# Values estimated by a neural network for real and hypothetical materials (not calculations)

SrCo₂Nb₂N [I4/mmm] was studied in ML-r²SCAN, where its Im ε_inter at ħω = 0.5 eV equals 30.6.

Li₂SbSe₃ [P-1] was studied in ML-r²SCAN, where its specific heat at constant volume at 298 K equals 0.378 J g⁻¹ K⁻¹.

Within ML-r2SCAN+SOC, KSb [Pna2₁] is found to have a r2SCAN-calculated gap including spin-orbit effects of 0.89 eV.

Ta12VFe5Si5 [P4332] was studied in ML-r²SCAN, where its DOS at the Fermi level equals 0.536 per eV per atom.

A Te_{O} center in palmierite-type barium orthovanadate (growth conditions most conducive to defect formation) was studied in ML-r2SCAN with HSE06 band edges (remark: further charges may be stable), where its charge-state -1 formation energy (EF at the VB maximum) equals 6.87 eV.

Within ML-r2SCAN+rVV10, K₄Al₂S₅ [P-1] is found to have a gap to the next-higher conduction band of 0.75 eV.

Pm-3n Mo3Ga(100) on P42/mnm GeO2(101), fit 3 was studied in ML-r2SCAN+rVV10 with HSE06 band edges (remark: this method failed a lab check), where its EF − Ev at the interface equals 3.16 eV.

Within ML-r²SCAN, CuGaRhO₄ [P4₁22] is found to have a magnon bandwidth of 83 meV.